Approximate values: calculated results with some random noise added.

For reference, the approximate r2SCAN (VASP, relaxed, spin orbit: False) electron Schottky barrier shift Δφ_Bn for In_Si at the a-Hf0.50Si0.50/Si contact (sample 4, plane 2, site 4, neighbours: 1 Hf, 4 Si) is 0.30 eV.
For the diffusional activation energy for Si migration by the vacancy mechanism in Nb (Im-3m, bcc, on Nb's site, paired with a vacancy of Nb), the approximate r2SCAN meta-GGA value is 4.04 eV.
Method: approximate PBE0; property: association energy (isolated defects minus complex) for Y_Ca^{-} + Y_Ca^{+} ⇌ (Y_Ca-Y_Ca)^{0}; structure: the Y_Ca-Y_Ca associate in CaF2 (Fm-3m, #225) (remark: the host may rearrange around Y_Ca–Y_Ca(0); the host may rearrange around Y_Ca(-1)); value: 0.6 eV.
The approximate r2SCAN meta-GGA number for the segregation energy relative to bulk silicon of interstitial O at the Si0.5Ge0.5/Si(110) interface (0.6×10¹⁴ per cm²) (remark: the alloy is an ordered stand-in) is -0.21 eV.
At the approximate HSE06 hybrid DFT level, the association energy (isolated defects minus complex) for neutral pair from neutral constituents for the Mg_Al-C_O associate in alpha-Al2O3 (R-3c, #167) is 2.4 eV.
Evaluating the per-defect segregation energy for a Σ3(111) grain boundary in W, second form, with S for its roomy atom with approximate r2SCAN meta-GGA gives -2.08 eV.
Checked the approximate r2SCAN meta-GGA ΔE_m for migration in the (0 0 1) plane for Co migration by the interstitial mechanism in La2O3 (P-3m1, hexagonal, charge +1, unpaired electrons: 2) and got 1.09 eV.
Within the approximate HSE06+SOC approximation, the electron Schottky barrier shift Δφ_Bn for the Si0.5Ge0.5/amorphous Ti0.33(Si,Ge)0.67 interface (sample 4) with In in place of Si at site 1 of layer 2 (neighboring atoms: 1 Ge and 3 Si) takes the value 0.31 eV.
